Machine-learning estimates, not calculations

According to surrogate r²SCAN+rVV10, cubic Cu3TaS4(110) covered by rhombohedral BaTiO3(11-20) has a work of separation of 1.04 J/m².
At the surrogate r²SCAN+rVV10 level, hexagonal Ti5Si3(10-10) covered by cubic ZrC(100) shows a work of separation of 3.09 J/m².
According to surrogate r²SCAN+rVV10, cubic Ge(100) covered by β-W(100) (remark: this method failed a lab check: work of separation) has a work of separation of 3.42 J/m².
At the surrogate r²SCAN+rVV10 level, cubic SrMg(100) covered by tetragonal Y2BiO2(001) shows a work of separation of 1.93 J/m².
According to surrogate r²SCAN+rVV10, D0a TaNi3(100) covered by tetragonal Zr2Si(211) has a work of separation of 4.06 J/m².
At the surrogate r²SCAN+rVV10 level, D03 Fe3Al(100) covered by L12 ThRh3(111) shows a work of separation of 3.82 J/m².
According to surrogate r²SCAN+rVV10, tetragonal LaOF(100) covered by tetragonal AgInS2(110) has a work of separation of 1.15 J/m².
At the surrogate r²SCAN+rVV10 level, Pm-3m LaPd3(111) on R-3m B6As(0001) (remark: this method failed a lab check: work of separation) shows a work of separation of 3.13 J/m².
At the surrogate r²SCAN+rVV10 level, MoSi2-type OsAl2(101) covered by tetragonal Nb5Ge3(110) (remark: this method failed a lab check: work of separation) shows a work of separation of 3.79 J/m².
According to surrogate r²SCAN+rVV10, rhombohedral Ga2O3(01-12) covered by monoclinic Lu2WO6(100) has a work of separation of 1.55 J/m².
At the surrogate r²SCAN+rVV10 level, orthorhombic CaZrO3(100) covered by L10 NbIr(110) (remark: this method failed a lab check: work of separation) shows a work of separation of 2.07 J/m².
According to surrogate r²SCAN+rVV10, hexagonal Ru(0001) covered by cubic Mo3Ge(111) has a work of separation of 4.97 J/m².
According to surrogate r²SCAN+rVV10, orthorhombic ZrGe2(001) covered by tetragonal MnIr(112) has a work of separation of 3.37 J/m².
According to surrogate r²SCAN+rVV10, tetragonal Ti3Ge(110) covered by TaN(10-11) (P-62m) has a work of separation of 3.64 J/m².
At the surrogate r²SCAN+rVV10 level, Immm Nb3B4(001) on Pm-3m CsBr(110) (remark: this method failed a lab check: work of separation) shows a work of separation of 0.56 J/m².
At the surrogate r²SCAN+rVV10 level, rhombohedral MoS2(0001) covered by cubic Si(100) shows a work of separation of 0.65 J/m².